Predictions of a model fitted to DFT:

We ran ML-r2SCAN+rVV10 on cubic ZnSe (100) on an orthorhombic BaAu₂P₄ (001) substrate (remark: this method failed a lab check) and found that its separation work is 0.93 J m⁻².

We ran ML-DFT-r2SCAN on H₂InO₄ [I4₁/a] (remark: without LO-TO splitting) and found that its top zone-centre optical mode is 3631 1/cm.